zircon-type lanthanum phosphate, O vacancy defect by ML-DD-RSH-CAM (remark: further charges may be stable) => (+/0) charge transition level above the VBM 4.16 eV
ZnAgTeSe [P-1], Zn on Te's site by ML-r2SCAN+rVV10 with HSE06 band edges (remark: further charges may be stable) => (0/−) charge transition level above the VBM 0.64 eV
SrPtZnGa [R3m], (11-20) surface by ML-r²SCAN => E_vac − EF 3.52 eV
NbSr2TlO6 [#14] by ML-r²SCAN => average electron effective mass 0.66 mₑ
InGaAs2 channel with an a-Ti0.8Ga0.2S1.9 dielectric by ML-r2SCAN with hybrid band edges (remark: a learned potential made the glass; this method failed a lab check) => conduction band offset (barrier for electrons) 1.43 eV
AlCu [#198], Al_Cu + Cu_Al antisite pair, charge: 0 by ML-r²SCAN => ΔE for site exchange of a nearby atom pair 0.99 eV
CdSe1−xTex (x = 0.6875)/InAs0.4375P0.375Sb0.1875, coherently strained to (001)-oriented CdTe by ML-HSE06+SOC (remark: this method failed a lab check) => band offset VBM(CdSe0.3125Te0.6875) − VBM(InAs0.4375P0.375Sb0.1875) -0.47 eV
YH2/AlGaN2(0001) by ML-r2SCAN with HSE06 band edges (remark: this method failed a lab check) => electron injection barrier 0.80 eV